Neural-network predictions for real and hypothetical materials (not calculations):

When orthorhombic YInAl2O6 (Pmc21) is calculated with ML-r2SCAN, the highest polar LO phonon frequency is 787 cm-1.